Properties predicted by machine learning for materials that may not exist:

| Crystal | Space group | Case | Functional | Remark | Result |
|---|---|---|---|---|---|
| AsSSn | P1̄, No. 2 | - | ML-HSE06, on the structure from r2SCAN+rVV10 | - | ε∞ (HSE06) 10 |
| Pnma PrScO3(100) on P3221 SiO2(10-10) | - | - | ML-r2SCAN+rVV10 with HSE06 band edges | 4f levels left out | valence band offset of PrScO₃ with respect to SiO₂ 1.6 eV |
| β-AlIn₀.₂₅Ga₀.₇₅O₃/β-Al₀.₇₅In₀.₅Ga₀.₇₅O₃ interface on a (001) β-Al₁.₅Ga₀.₅O₃ substrate | - | - | an ML model of a dielectric-dependent hybrid+SOC | this method failed a lab check | valence band offset of β-AlIn₀.₂₅Ga₀.₇₅O₃ with respect to β-Al₀.₇₅In₀.₅Ga₀.₇₅O₃ -0.3 eV |
| P6/mmm ZrB2(10-11) on R-3m CdCl2(0001) | - | - | ML-r2SCAN+rVV10 with HSE06 band edges | this method failed a lab check | n-SBH 0.3 eV |
| a-Ta–La–Nb–O (19.4 at.% Ta, 7.7 at.% La, 3.7 at.% Nb and 69.2 at.% O) | - | - | ML-r2SCAN+rVV10 | a learned potential made the glass | Young's modulus E 84 GPa |
| Cs₆GaSb₃ | P2₁/m, No. 11 | - | ML-r2SCAN+rVV10 | - | static k value 13 |
| rocksaline MgN₂W | - | pair of Mg_W and W_Mg antisite defects, charge: 0 | ML-r²SCAN | - | energy required to interchange two atoms on nearby lattice sites 5.9 eV |
| monolayer SnSe on ZrSiS | - | - | ML-r2SCAN+rVV10 with HSE06 band edges | this method failed a lab check | n-SBH 1.3 eV |
| film of titanium aluminide (101) on carbon(111) (diamond structure) | - | - | ML-r2SCAN+rVV10 with HSE06 band edges | - | n-SBH 3.9 eV |
| BeN₃O₅ | P3m1, No. 156 | - | ML-r²SCAN | - | B0 31 GPa |
| ScTaO4 | P2/c | Cu on O's site | ML-r2SCAN with HSE06 band edges | further charges may be stable | (0/+) donor level above the valence band 3.7 eV |
| NaTa₀.₅Sb₀.₅O₃/Ba₀.₅Sr₀.₅ZrO₃ interface on a (001) PrScO₃ substrate | - | - | an ML model of a dielectric-dependent hybrid+SOC | this method failed a lab check | conduction band offset of Ba₀.₅Sr₀.₅ZrO₃ with respect to NaTa₀.₅Sb₀.₅O₃ 0.9 eV |